Q: What does ML-DFT-PBEsol give for Ag$_{2}$Cu$_{2}$Nb$_{2}$Ba (space group Imm2)?
A: The tensile modulus is 76 GPa.

Task: estimate the ML-DFT-r2SCAN result for Sc$_{7}$CaSbSe$_{7}$ (space group C2/m).
Answer: tensile modulus 115 GPa

Task: estimate the ML-DFT-r2SCAN result for Sn$_{9}$UMg$_{2}$Ba$_{6}$ (space group R3).
Answer: tensile modulus 49 GPa

Task: estimate the ML-r2SCAN+rVV10 result for Sr$_{5}$O$_{4}$Se (space group I4/mmm).
Answer: tensile modulus 113 GPa

Task: estimate the ML-DFT-r2SCAN result for Ag$_{6}$Cu$_{7}$ (space group R$\bar{3}$m).
Answer: tensile modulus 102 GPa

Task: estimate the ML-DFT-r2SCAN result for TiGaMg2 (space group I4/mmm).
Answer: tensile modulus 118 GPa

Task: estimate the ML-DFT-r2SCAN result for ZnPt$_{3}$Sr$_{2}$Ge$_{4}$ (space group P$\bar{4}$m2).
Answer: tensile modulus 95 GPa

Q: What does ML-DFT-r2SCAN give for PtBe$_{4}$NbHf$_{4}$ (space group Cm)?
A: The tensile modulus is 201 GPa.